Surrogate-model predictions for real and hypothetical materials.

When RaPd6Ga4 (space group P-6m2) is calculated with ML-r2SCAN, the plasma frequency is 3.85 eV.

We ran ML-r2SCAN on Sr$_3$Cu$_2$Ge (space group Cmcm) and found that its plasma frequency is 2.21 eV.

We ran ML-r2SCAN on Na$_8$GaPd$_3$ (space group P4/nmm) and found that its plasma frequency is 3.80 eV.

When Sc$_5$Zn$_5$Co$_5$Ni$_6$ (space group P-3m1) is calculated with ML-r2SCAN, the plasma frequency is 2.61 eV.